LaRhOS$_2$ (Pbcm, No. 57), (011)-oriented surface, from the bulk band edges by ML-r2SCAN → ionisation energy 4.56 eV